Neural-network predictions for real and hypothetical materials

ML-r²SCAN run on CsNiO2 (I-42d) finished: largest atomic magnetic moment = 1.87 μ_B
ML-r²SCAN run on Mn2CN (P-6m2) finished: largest atomic magnetic moment = 2.35 μ_B